* Y5As2O10Cl [Cm]: ML-r²SCAN C66 46.3 GPa
* Ba₅Ti₆Mn₃Sb₁₁ [P4/nmm, No. 129]: ML-r²SCAN+rVV10 C66 38.3 GPa
* GeNi₂Si [Pmmn, No. 59]: ML-r²SCAN C66 101.7 GPa
* InAsS₃ [Pna2₁, No. 33]: ML-r²SCAN C66 16.5 GPa
* Ti₂MnFeB₈ [Immm, No. 71]: ML-r²SCAN C66 236.7 GPa
* HfPd₇Ga₂ [I4/mmm, No. 139]: ML-r²SCAN C66 80.3 GPa
* NbCoTe [Cmcm, No. 63]: ML-r²SCAN C66 36.7 GPa
* Y₃In₆Ag₂Pd₄C [I-4, No. 82]: ML-r²SCAN C66 31.4 GPa
* TiMnPt₄ [I4/mcm, No. 140]: ML-r²SCAN C66 112.4 GPa
* Y₄GaSi₃ [Pmm2, No. 25]: ML-r²SCAN C66 95.3 GPa
* Ir₅In [Cmmm, No. 65]: ML-r²SCAN C66 168.1 GPa
* Hf₂ZnSn [P2₁/m, No. 11]: ML-r²SCAN C66 68.5 GPa